{"formula": "BeB₂O₄", "sg": "I4cm", "xc": "ML-r2SCAN", "high-frequency dielectric constant ε_∞": 2.86}
{"formula": "Gd₃YFe₄O₁₂", "sg": "Pm", "xc": "ML-HSE06", "high-frequency dielectric constant ε_∞": 5.03}
{"formula": "ScZn2O2(AsO4)", "sg": "Pnma", "xc": "ML-HSE06", "high-frequency dielectric constant ε_∞": 3.48}
{"formula": "La3Mg2Sb3O14", "sg": "R-3m", "xc": "ML-HSE06, on the structure from r²SCAN+U", "high-frequency dielectric constant ε_∞": 3.73}
{"formula": "K₂ZrI₂Br₄", "sg": "C2/m", "xc": "ML-r²SCAN and r²SCAN+rVV10", "high-frequency dielectric constant ε_∞": 3.59}
{"formula": "NdHf₉Nb₇O₂₈F₁₈", "sg": "R3̄m", "xc": "ML-HSE06", "high-frequency dielectric constant ε_∞": 3.67}
{"formula": "RbBiZnTe3", "sg": "Cmcm", "xc": "ML-r2SCAN", "r2SCAN-calculated ε_inf": 10.5}
{"formula": "La₃ScO₆", "sg": "Cmc2₁", "xc": "ML-r2SCAN", "high-frequency dielectric constant ε_∞": 4.08}
{"formula": "Sr₃Ga₂NiC₉N₁₃", "sg": "C2/m", "xc": "ML-HSE06", "high-frequency dielectric constant ε_∞": 3.16}
{"formula": "Y₁₄Mg₉BeTe₃₁", "sg": "P2₁/c", "xc": "ML-HSE06", "high-frequency dielectric constant ε_∞": 7.52}
{"formula": "Rb₄V₂O₇", "sg": "P3̄m1", "xc": "ML-HSE06", "high-frequency dielectric constant ε_∞": 2.71}
{"formula": "Al3RuO6", "sg": "R-3c", "xc": "ML-r2SCAN", "high-frequency dielectric constant ε_∞": 4.92}
{"formula": "Sr₃Ga₂O₆", "sg": "C2/c", "xc": "ML-r2SCAN", "high-frequency dielectric constant ε_∞": 3.28}
{"formula": "boron subphosphide", "sg": "Cmcm", "xc": "ML-HSE06", "high-frequency dielectric constant ε_∞": 6.82}
{"formula": "CaAlSiH", "sg": "P3m1", "xc": "ML-HSE06", "high-frequency dielectric constant ε_∞": 11.4}
{"formula": "CaInCrS4", "sg": "Imma", "xc": "ML-HSEsol", "high-frequency dielectric constant ε_∞": 5.88}
{"formula": "Rb₂ZnSi₂O₆", "sg": "C222₁", "xc": "ML-HSE06", "high-frequency dielectric constant ε_∞": 2.51}
{"formula": "magnesium thiocyanate", "sg": "Pm", "xc": "ML-r2SCAN", "high-frequency dielectric constant ε_∞": 3.21}
{"formula": "lead(IV) sulfide", "sg": "Pbca", "xc": "ML-r2SCAN", "r2SCAN-calculated ε_inf": 9.5}
{"formula": "KAlTe2", "sg": "I4/mcm", "xc": "ML-r2SCAN", "r2SCAN-calculated ε_inf": 5.59}
{"formula": "CrIn4Sb3S12", "sg": "P4/nbm", "xc": "ML-r2SCAN", "r2SCAN-calculated ε_inf": 7.88}
{"formula": "Zn4ClO2F3", "sg": "P1", "xc": "ML-r2SCAN", "high-frequency dielectric constant ε_∞": 3.03}
{"formula": "Mg₄AlGa₂PS₇", "sg": "P2₁2₁2₁", "xc": "ML-r2SCAN", "r2SCAN-calculated ε_inf": 4.61}
{"formula": "SrHgSnS₄", "sg": "Ama2", "xc": "ML-r2SCAN", "r2SCAN-calculated ε_inf": 5.62}
{"formula": "anti-bixbyite magnesium arsenide", "xc": "ML-HSE06", "high-frequency dielectric constant ε_∞": 7.08}
{"formula": "sodium perrhenate", "sg": "I4₁/a", "xc": "ML-r2SCAN", "high-frequency dielectric constant ε_∞": 2.98}
{"formula": "Ba2ScInS5", "sg": "Cmc21", "xc": "ML-HSE06", "high-frequency dielectric constant ε_∞": 5.33}
{"formula": "CuC₂O₂Ti₂H₁₀Cl₂", "sg": "P1̄", "xc": "ML-r²SCAN+rVV10 and HSE06", "high-frequency dielectric constant ε_∞": 3.25}
{"formula": "Au₂MgF₁₂", "sg": "P1̄", "xc": "ML-r²SCAN and r²SCAN+rVV10", "high-frequency dielectric constant ε_∞": 2.76}
{"formula": "Sr₂Co₂O₅", "sg": "Cc", "xc": "ML-HSE06", "high-frequency dielectric constant ε_∞": 4.50}
{"formula": "ordered ZnSnAs₁.₅P₀.₅", "sg": "C2", "xc": "ML-HSE06", "high-frequency dielectric constant ε_∞": 11.4}
{"formula": "rubidium magnesium fluoride", "sg": "Pm3̄m", "xc": "ML-HSE06", "high-frequency dielectric constant ε_∞": 2.09}